Predictions of a model fitted to DFT for possibly hypothetical materials (not calculations):

When Ho$_{4}$ZrBa$_{15}$ (R$\bar{3}$m) is calculated with ML-r²SCAN, the imaginary part of the interband dielectric function at 0.5 eV is 54.
We ran ML-r²SCAN on Pt$_{9}$In$_{2}$Sn (P4/mmm) and found that its elastic constant C$_{66}$ is 87.0 GPa.
When Er2Ru2O7 (Fd-3m) is calculated with ML-r2SCAN+U and HSE06, the lattice contribution to the permittivity ε$_{latt}$ is 13.0.
We ran ML-r²SCAN on CaAuZn2Al (Imm2) and found that its reflectance at 633 nm is 73.3 %.
We ran ML-r²SCAN on Hf$_{5}$Sn$_{3}$Te (P6$_{3}$/mcm) and found that its solar absorptivity of the opaque material is 47.5 %.
When the Rh (001)/HfC (001) (rock salt type) interface is calculated with ML-r2SCAN+rVV10 (remark: this method failed a lab check), the W$_{ad}$ (capped at 2γ_metal) is 3.78 J/m2.
We ran ML-r²SCAN on Sc2Zr2Zn (I4/mmm) and found that its crystal density is 5.25 g/cm³.
When MoOs$_{4}$Cu$_{2}$ (Cmmm) is calculated with ML-r²SCAN, the minimum unscreened plasma energy over polarizations is 3.49 eV.
When Sc5MgCr4 (P4/mmm) is calculated with ML-r²SCAN, the bulk modulus (K) is 61 GPa.
We ran ML-r2SCAN+U on CuMg2MoO6 (P21/c) and found that its mean atomic volume is 10.5 Å³ per atom.
We ran ML-r2SCAN+rVV10 on the Ba$_{2}$BiSbO$_{6}$ (01$\bar{1}$2) (R$\bar{3}$)/V$_{2}$O$_{5}$ (001) (P2$_{1}$/m) interface and found that its interfacial dipole shift is -3.41 eV.
We ran ML-r2SCAN+U on CaHgMgF$_{6}$ (C2/c) and found that its total magnetic moment per atom is 0.000 μB per atom.
We ran ML-r2SCAN with HSE06 band edges on Mo$_{3}$Ge on Si (100), with segregated Er (remark: this method failed a lab check; 4f levels left out) and found that its φ$_{Bp}$ is 0.76 eV.
We ran ML-r²SCAN on GdRh$_{3}$GeB (Cmcm) and found that its width of the energy range where the principal components of Re ε differ in sign is 0.000 eV.
We ran ML-r2SCAN+U on Sr$_{3}$Nb$_{2}$MoO$_{9}$ (P$\bar{3}$m1) and found that its d ln M/d ln V is 0.53.
We ran ML-r²SCAN on TiCoRhSi (F$\bar{4}$3m) and found that its imaginary part of the interband dielectric function at 2 eV is 17.1.